A fitted model's guesses (not first-principles results):

ML-DFT (r2SCAN) predicts that orthorhombic Y₃Ga₄ in Cmmm, #65 has an enthalpy of formation of -0.70 eV atom⁻¹.
ML-r²SCAN+U gives orthorhombic AgCoGeO₄(101) surface in Imma, #74 a surface formation energy of 1.34 J m⁻².
ML-r²SCAN+D3 predicts that amorphous As28Ge7Te65 (remark: a learned potential made the glass) has an energy of formation of 0.11 eV atom⁻¹.
ML-r²SCAN+rVV10 predicts that the Re(0001)/1L GaTe junction has an energy per unit area to separate the interface into unrelaxed slabs of 1.16 J m⁻².